Machine-learning estimates, not calculations

{"compound": "monoclinic ZrO2", "space_group": "P21/c", "system": "Mo on Zr's site next to a vacancy of O", "method": "ML-estimated HSE06", "remark": "shallow levels aren't counted", "(+3/+4) charge transition level above the VBM [eV]": 2.28}
{"compound": "rutile GeO2", "space_group": "P42/mnm", "system": "C on O's site next to S on O's site", "method": "ML-estimated HSE06", "binding energy of the complex (energy cost of separating the pair) for (C_O-S_O) (q = +4) formed from C_O (q = +4) + S_O (q = 0) [eV]": 1.21}
{"compound": "3C-silicon carbide", "system": "P-vacancy pair (P_Si–V_C)", "method": "ML-estimated HSE06", "remark": "shallow levels aren't counted", "(+1/+2) charge transition level below the CBM [eV]": 1.19}
{"compound": "cubic yttrium oxide", "system": "Hf-S pair (Hf_Y–S_O)", "method": "ML-estimated HSE06", "binding energy of the complex (energy cost of separating the pair) for (Hf_Y-S_O) (q = +3) formed from Hf_Y (q = +1) + S_O (q = +2) [eV]": -0.28}
{"compound": "IGZO", "space_group": "P2/m", "system": "P-Ti pair (P_Zn–Ti_Zn), an ordered alloy", "method": "estimated HSE06", "remark": "shallow levels aren't counted", "(+1/+3) charge transition level above the VBM [eV]": 2.94}
{"compound": "wurtzite ZnO", "space_group": "P63mc", "system": "Ag on Zn's site next to Sb on Zn's site", "method": "surrogate HSE06", "binding energy of the complex (energy cost of separating the pair) for (Ag_Zn-Sb_Zn) (q = 0) formed from Ag_Zn (q = -1) + Sb_Zn (q = +1) [eV]": 0.68}
{"compound": "alpha-beryllium oxide", "system": "Zn-Be pair (Zn_Be–Beᵢ)", "method": "ML-HSE06", "binding energy of the complex (energy cost of separating the pair) for (Zn_Be-Beᵢ) (q = -2) formed from Zn_Be (q = 0) + Beᵢ (q = -2) [eV]": 1.94}
{"compound": "magnesium oxide", "system": "Cu-Li pair (Cu_Mg–Li_Mg)", "method": "estimated HSE06", "binding energy of the complex (energy cost of separating the pair) for p-type limit, EF = Ev [eV]": 0.34}
{"compound": "orthorhombic disilicon dinitride oxide", "system": "vacancy-mediated S diffusion on the N sublattice, net charge +4", "method": "surrogate r2SCAN", "migration barrier [eV]": 3.37}
{"compound": "cadmium telluride", "system": "Ga-Si pair (Ga_Cd–Si_Te)", "method": "ML-predicted HSE06", "binding energy of the complex (energy cost of separating the pair) for (Ga_Cd-Si_Te) (q = +1) formed from Ga_Cd (q = +1) + Si_Te (q = 0) [eV]": 0.32}
{"compound": "HZO", "space_group": "Pc", "system": "Mn-Sr pair (Mn_Hf–Sr_Hf), an ordered alloy", "method": "ML-predicted HSE06", "binding energy of the complex (energy cost of separating the pair) for neutral pair from neutral constituents [eV]": 0.72}
{"compound": "hexagonal lanthanum oxide", "system": "Be-C pair (Be_La–C_O)", "method": "ML-estimated HSE06", "binding energy of the complex (energy cost of separating the pair) for neutral pair from neutral constituents [eV]": 3.61}
{"compound": "gallium nitride", "system": "F-Y pair (F_N–Y_Ga)", "method": "ML-predicted HSE06", "binding energy of the complex (energy cost of separating the pair) for neutral pair from neutral constituents [eV]": 0.8}
{"compound": "silicon", "system": "Ag-K pair (Ag_Si–Kᵢ)", "method": "surrogate HSE06", "remark": "shallow levels aren't counted", "(-1/0) charge transition level above the VBM [eV]": 0.81}
{"compound": "α-quartz silica", "space_group": "P3₂21", "system": "Al-vacancy pair (Al_Si–V_Si)", "method": "ML-HSE06", "remark": "shallow levels aren't counted", "(0/+1) charge transition level above the VBM [eV]": 0.8}
{"compound": "m-hafnium oxide", "system": "Mo-Y pair (Mo_Hf–Y_Hf)", "method": "ML-HSE06", "binding energy of the complex (energy cost of separating the pair) for neutral pair from neutral constituents [eV]": 3.08}